Within ML-GGA-PBEsol, HfCr6P4 in P-6m2 is found to have a shear modulus μ of 125 GPa.
Bi4Mn4O13 in Cm was studied in ML-r2SCAN+U+rVV10, where its shear modulus μ equals 59 GPa.
Within ML-r²SCAN, NbWB2 in #38 is found to have a shear modulus μ of 215 GPa.
Within ML-r2SCAN+rVV10, Hf4BaN6 in #63 is found to have a shear modulus μ of 113 GPa.
Ag2PSe5 in #1 was studied in ML-r2SCAN+rVV10, where its shear modulus μ equals 10.0 GPa.
Cu6PbO8 in #225 was studied in ML-r²SCAN, where its shear modulus μ equals 39.9 GPa.
LiRh2Zn in Fm-3m was studied in ML-r²SCAN, where its shear modulus μ equals 62 GPa.
Os2La3CsAs in #107 was studied in ML-r²SCAN, where its shear modulus μ equals 16.1 GPa.
GaAl2GeSiAs3 in R3m was studied in ML-r²SCAN, where its shear modulus μ equals 48.7 GPa.
Li3As in #194 was studied in ML-GGA-PBEsol, where its shear modulus μ equals 29.8 GPa.
Within ML-r2SCAN+U, Ni3V7Mn3LuO22 in #9 is found to have a shear modulus μ of 64 GPa.
BiAlCa in #129 was studied in ML-r²SCAN, where its shear modulus μ equals 13.7 GPa.
Bi3CdNaS2O4 in #4 was studied in ML-r²SCAN, where its shear modulus μ equals 20.9 GPa.
Within ML-r2SCAN+U, Ba4LiPu3V10O36 in P-1 is found to have a shear modulus μ of 26.1 GPa.
Within ML-r²SCAN, Hf2GeO6 in P42nm is found to have a shear modulus μ of 112 GPa.
Within ML-r2SCAN+rVV10, Ni4Cr2Po3Te3 in #141 is found to have a shear modulus μ of 23.3 GPa.